Formula  Symmetry  Functional  Result
tetragonal BNiSbO₆  P4₂nm  ML-r²SCAN+U shifted to the HSE06 gap  refractive index at 589 nm (across c) 3.02
R3m InGaZnO₄(112̄0) covered by Pnma LaAsTe(001)  -  ML-r²SCAN+rVV10 with HSE06 band edges  conduction offset (film less substrate) 0.38 eV
rhombohedral Co₉ReTa₂  R3̄m  ML-r2SCAN  lead of parallel spins over the best other order 12 meV per magnetic atom
triclinic Bi₃SiS₆  P1̄  ML-r²SCAN+rVV10 shifted to the HSE06 gap  estimated onset above band gap 0.336 eV
rhombohedral PuNi₃O₆  R3  ML-r²SCAN+U  hole mass (in the ab plane) 5.3 m_e
BaGa5Co7Ni9Pt  Pmmm  ML-r2SCAN  interband ε2 (0.75 eV) 54
triclinic AgCa₂TeO₆  P1  ML-r2SCAN  electron density of states mass 8.3 m_e
Mg5Ni6Be  Immm  ML-r2SCAN  colour CIELAB (L*) 79.7
trigonal ZrRbNaCl₆  P3̄1c  ML-r²SCAN+rVV10  estimated least direct gap 4.27 eV
monoclinic InCuPtHf  C2/m  ML-r2SCAN  elastic constant (C44) 71.1 GPa
monoclinic Co₈Zn₈ScLa₇  P2/c  ML-r2SCAN  mean interband ε2 from 800 to 2500 nm 42.8
RbHgGeP2  P-1  ML-r²SCAN+rVV10  cohesive energy 2.84 eV/atom